{"compound": "Rb2Tl2HgMn5Se8", "space_group": "Pba2, #32", "method": "ML-r2SCAN+rVV10", "magnetic energy difference ΔE = E_other − EFM (lowest-energy other order) [meV per magnetic atom]": -248}
{"compound": "ZnCoCr2Te6", "space_group": "P-4m2", "method": "ML-r2SCAN+rVV10", "magnetic energy difference ΔE = E_other − EFM (lowest-energy other order) [meV per magnetic atom]": 5}
{"compound": "CoIrGa2O6", "space_group": "R3, #146", "method": "ML-r2SCAN+U", "magnetic energy difference ΔE = E_other − EFM (lowest-energy other order) [meV per magnetic atom]": -1}
{"compound": "ReIrB3", "space_group": "Cmcm, #63", "method": "ML-DFT-r2SCAN", "magnetic energy difference ΔE = E_other − EFM (lowest-energy other order) [meV per magnetic atom]": -5}